## C14H16FCl5O3 (P4/nmm)
ML-r2SCAN+rVV10 results
hole density-of-states effective mass: 10 m0

## C10H10O12Cd2 (P21/c)
ML-r2SCAN+rVV10 results
hole density-of-states effective mass: 7 m0

## Al3 Lu1 O6 (C2/c, #15)
ML-DFT-r2SCAN results
hole density-of-states effective mass: 4 m0

## Li1 O4 Si1 Yb1 (Pnma, #62)
ML-DFT-r2SCAN results
hole density-of-states effective mass: 6 m0

## InOCl (Pmmn)
ML-r2SCAN+rVV10 results
hole density-of-states effective mass: 5 m0

## S3 Sm2 (Pnma, #62)
ML-DFT-r2SCAN results
hole density-of-states effective mass: 1.2 m0

## BiCo2BV2O10 (P21/m)
ML-r2SCAN+U results
hole density-of-states effective mass: 9 m0

## Ba1 Cd1 Mg1 Se3 (Cmcm, #63)
ML-r2SCAN+rVV10 results
hole density-of-states effective mass: 1.3 m0

## Ba4 Hg1 Se12 Zn7 (P-4, #81)
ML-DFT-r2SCAN results
hole density-of-states effective mass: 1.8 m0

## Hf3 Mn2 Mo3 O24 Pb6 Zn4 (P-1, #2)
ML-r2SCAN+U results
hole density-of-states effective mass: 5 m0

## Cl10 Cs3 Ir1 K1 Rb3 (P21/m, #11)
ML-r2SCAN+rVV10 results
hole density-of-states effective mass: 20 m0

## Ag1 Lu1 Pb1 Se3 (Cmcm, #63)
ML-DFT-r2SCAN results
hole density-of-states effective mass: 1.2 m0

## C24H24Cl2N8O4Pt (P-1)
ML-r2SCAN+rVV10 results
hole density-of-states effective mass: 11 m0

## Ca1 Cs2 F7 Pb1 (P-3m1, #164)
ML-DFT-r2SCAN results
hole density-of-states effective mass: 9 m0

## Al2 O4 Pb1 (Cccm, #66)
ML-DFT-r2SCAN results
hole density-of-states effective mass: 4 m0

## Hf1 O4 Se1 (Ima2, #46)
ML-DFT-r2SCAN results
hole density-of-states effective mass: 4 m0

## CsRbLi2Ag2F6 (Pm)
ML-DFT-r2SCAN results
hole density-of-states effective mass: 7 m0

## Cd1 H4 N10 O4 (Pbcn, #60)
ML-r2SCAN+rVV10 results
hole density-of-states effective mass: 7 m0

## F10 La1 Rb2 Tc1 (P1, #1)
ML-DFT-r2SCAN results
hole density-of-states effective mass: 20 m0

## K6 O23 S2 V6 Zn7 (R3m, #160)
ML-r2SCAN+rVV10 results
hole density-of-states effective mass: 9 m0

## Mg3 N4 W1 (I4/mmm, #139)
ML-DFT-r2SCAN results
hole density-of-states effective mass: 1.6 m0

## Lu2Sn2O7 (P21)
ML-DFT-r2SCAN results
hole density-of-states effective mass: 8 m0

## As2 Ga1 Ge3 N3 (P21, #4)
ML-DFT-r2SCAN results
hole density-of-states effective mass: 1.1 m0

## N3 Nb6 O11 Rb1 (P212121, #19)
ML-DFT-r2SCAN results
hole density-of-states effective mass: 9 m0

## Ag1 Au1 Rb4 Sn2 (C2/m, #12)
ML-r2SCAN+rVV10 results
hole density-of-states effective mass: 2.7 m0

## C12H10CuIN4 (P-1)
ML-r2SCAN+rVV10 results
hole density-of-states effective mass: 11 m0

## Cs2 Ga1 H3 O6 Te1 (C2/c, #15)
ML-r2SCAN+rVV10 results
hole density-of-states effective mass: 15 m0

## Bi1 K3 Se3 (P213, #198)
ML-r2SCAN+rVV10 results
hole density-of-states effective mass: 15 m0

## F24 Hf3 Na7 Nb1 (P1, #1)
ML-DFT-r2SCAN results
hole density-of-states effective mass: 18 m0

## Hf2 N2 Te1 (P21/m, #11)
ML-DFT-r2SCAN results
hole density-of-states effective mass: 1.0 m0

## C8H16N6NiO4 (P21/c)
ML-r2SCAN+rVV10 results
hole density-of-states effective mass: 10 m0

## SrCu2SiSe4 (I222)
ML-DFT-r2SCAN results
hole density-of-states effective mass: 0.4 m0